{"compound": "Nb3Ga2/CdTe(110) stack", "method": "ML-r2SCAN with HSE06 band edges", "remark": "this method failed a lab check", "electron injection barrier [eV]": 0.03}
{"compound": "La3Sn7/AlAs(110) stack", "method": "ML-r2SCAN with HSE06 band edges", "remark": "this method failed a lab check", "electron injection barrier [eV]": 0.92}
{"compound": "BeCu on Si(111), with segregated As", "method": "ML-r2SCAN with HSE06 band edges", "remark": "this method failed a lab check", "electron injection barrier [eV]": 0.39}
{"compound": "ZrIr2/AlGaN2(10-10) stack", "method": "ML-r2SCAN with HSE06 band edges", "remark": "this method failed a lab check", "electron injection barrier [eV]": 2.02}
{"compound": "LaGe on β-Ga2O3(100)", "method": "ML-r2SCAN with HSE06 band edges", "remark": "this method failed a lab check", "electron injection barrier [eV]": 0.03}
{"compound": "YZn/SiGe(110) stack", "method": "ML-r2SCAN with HSE06 band edges", "remark": "this method failed a lab check", "electron injection barrier [eV]": 0.56}
{"compound": "LaPb3 on Si(001), with segregated Ag", "method": "ML-r2SCAN with HSE06 band edges", "remark": "this method failed a lab check", "electron injection barrier [eV]": 0.24}
{"compound": "TaS2/3C-SiC(110) stack", "method": "ML-r2SCAN with HSE06 band edges", "remark": "this method failed a lab check", "electron injection barrier [eV]": 0.14}